Estimated by a model fitted to DFT

Calculations on the boron-tantalum pair (B_Al–Ta_Al) in theta-aluminium oxide with ML-estimated hybrid DFT (HSE06) yield an E_b (> 0 is attractive) for (B_Al-Ta_Al)[+2] formed from B_Al[0] + Ta_Al[+2] of 0.32 eV.
With ML-predicted hybrid DFT (HSE06), we obtain for the iron-potassium pair (Fe_Si–Kᵢ) in alpha-quartz silicon dioxide (P3₂21, #154) an E_b (> 0 is attractive) for (Fe_Si-Kᵢ)[+1] formed from Fe_Si[0] + Kᵢ[+1] of 0.38 eV.
With surrogate hybrid DFT (HSE06), we obtain for the sodium-tungsten pair (Na_Ga–W_Ga) in zinc blende gallium(III) arsenide an E_b (> 0 is attractive) for neutral pair from neutral constituents of 2.25 eV.
With ML-hybrid DFT (HSE06), we obtain for P on Ge's site next to interstitial vanadium (V, which isn't a vacancy) in rutile GeO2 (P42/mnm) an E_b (> 0 is attractive) for neutral pair from neutral constituents of 1.65 eV.
Calculations on the carbon-tin pair (C_O–Sn_Zr) in monoclinic zirconium oxide (P2₁/c, #14) with surrogate hybrid DFT (HSE06) yield an E_b (> 0 is attractive) for (C_O-Sn_Zr)[-2] formed from C_O[-2] + Sn_Zr[0] of 0.89 eV.
Calculations on the selenium-vacancy pair (Se_Te–Va_Zn) in zinc telluride (F4̄3m, #216) with ML-estimated hybrid DFT (HSE06) yield an E_b (> 0 is attractive) for (Se_Te-Va_Zn)[0] formed from Se_Te[0] + Va_Zn[0] of 0.25 eV.
With estimated hybrid DFT (HSE06), we obtain for the vacancy-fluorine pair (Va_P–Fᵢ) in zinc blende indium(III) phosphide (F4̄3m, #216) an E_b (> 0 is attractive) for neutral pair from neutral constituents of 2.34 eV.
With ML-estimated hybrid DFT (HSE06), we obtain for the scandium-oxygen pair (Sc_Ga–Oᵢ) in zinc blende gallium(III) phosphide (F4̄3m, #216) an E_b (> 0 is attractive) for (Sc_Ga-Oᵢ)[0] formed from Sc_Ga[0] + Oᵢ[0] of 0.38 eV.
Calculations on the gallium-hydrogen pair (Gaᵢ–Hᵢ) in hexagonal gallium(III) nitride with ML-hybrid DFT (HSE06) yield an E_b (> 0 is attractive) for (Gaᵢ-Hᵢ)[+2] formed from Gaᵢ[+1] + Hᵢ[+1] of 1.2 eV.
Calculations on the carbon-titanium pair (C_La–Ti_La) in hexagonal lanthanum(III) oxide with surrogate hybrid DFT (HSE06) yield an E_b (> 0 is attractive) for (C_La-Ti_La)[-3] formed from C_La[-3] + Ti_La[0] of 0.91 eV.
With ML-hybrid DFT (HSE06), we obtain for Mg on Y's site next to Ti on Y's site in cubic Y2O3 (Ia-3) an E_b (> 0 is attractive) for (Mg_Y-Ti_Y)[-1] formed from Mg_Y[-1] + Ti_Y[0] of 0.16 eV.
With ML-hybrid DFT (HSE06), we obtain for the boron-carbon pair (B_Sn–Cᵢ) in tetragonal rutile stannic oxide an E_b (> 0 is attractive) for (B_Sn-Cᵢ)[+3] formed from B_Sn[-1] + Cᵢ[+4] of 4.24 eV.